Crystal & Space group & Theory & Imaginary part of the interband dielectric function at 1 eV \\
\hline
MgAuC & R-3m & ML-r2SCAN+rVV10 & 16.4 \\
BaZnPbSb & P1 & ML-r2SCAN+rVV10 & 14.2 \\
Hf$_4$Zr$_4$Sc$_{10}$N$_{19}$ & P4/mmm & ML-r2SCAN & 1.11 \\
Ge2SbTe2Pd & P3m1 & ML-r2SCAN+rVV10 & 43.6 \\
Mg$_{2}$ScLa & Fm$\bar{3}$m, cubic & ML-r2SCAN & 29.0 \\
Ti4GaTe6MoAu & Amm2 & ML-r2SCAN+rVV10 & 18.0 \\
BaTbNi & I4mm & ML-r2SCAN & 27.8 \\
V$_6$PdGa & Pm-3 & ML-r2SCAN & 54.7 \\
Pt$_6$Au$_2$Zn & P4$_2$/mnm & ML-r2SCAN & 55.4 \\
SrMgCu2 & R3m & ML-r2SCAN+rVV10 & 19.2 \\
TiPtPdIn & I-4m2 & ML-r2SCAN & 36.5 \\
Cu$_4$Au$_5$In & P4/mmm & ML-r2SCAN & 18.3 \\
Y3Ga4Ni2Ag18 & P-3m1 & ML-r2SCAN & 44.9 \\
La$_6$SiCu$_2$S$_3$ & C2/m & ML-r2SCAN+rVV10 & 24.6 \\
Sn$_4$RuGe$_3$ & P2/c & ML-r2SCAN & 36.2 \\
SrCa$_2$Zn$_5$NiPd & P4/nmm & ML-r2SCAN & 29.2 \\
BaMgNi$_2$ & P6$_3$/mmc & ML-r2SCAN & 17.7 \\
La$_2$Ni$_3$ZnSi$_4$ & P-4m2 & ML-r2SCAN & 21.2 \\
CuW6Te8 & R-3 & ML-r2SCAN & 8.4 \\
Ti2HfZn & P4/mmm & ML-r2SCAN & 40.1 \\
Mn2Pd6Cu & Fmmm & ML-r2SCAN & 33.6 \\
Al$_2$Nb$_6$Rh & C2/m & ML-r2SCAN & 54.2 \\
Ag$_3$ZnTi$_8$ & P3m1 & ML-r2SCAN & 46.0 \\
SrCaMnZn & R3m & ML-r2SCAN & 26.3 \\